| Compound | Theory | Remark | Dielectric constant κ (static) |
|---|---|---|---|
| Al₀.₅₆Zr₀.₄₄O₁.₁₀₆N₀.₄₀₉ glass | ML-r²SCAN | a learned potential made the glass | 17 |
| 67HfO₂–21SiO₂–12PbO glass (mol%) | ML-r²SCAN | a learned potential made the glass | 15 |
| Ge₂₆Sb₁₅Se₄₆Te₁₃ glass | ML-r²SCAN | a learned potential made the glass | 19 |
| 92.5SiO₂–5.4Al₂O₃–2.2B₂O₃ glass (mol%) | ML-r²SCAN | a learned potential made the glass | 4.0 |
| 67ZnO–22SnO₂–11WO₃ glass (mol%) | ML-r²SCAN | a learned potential made the glass | 15 |
| Hf₀.₉₄Sr₀.₀₆O₁.₀₃₁N₀.₆₀₆ glass | ML-r²SCAN | a learned potential made the glass | 23 |
| Si₆₃C₁₃N₁₆H₈ glass (ρ = 2.580 g/cm³) | ML-r²SCAN | a learned potential made the glass | 15 |
| In₄₇S₁₄Te₂₂Se₁₇ glass | ML-r²SCAN | a learned potential made the glass | 20 |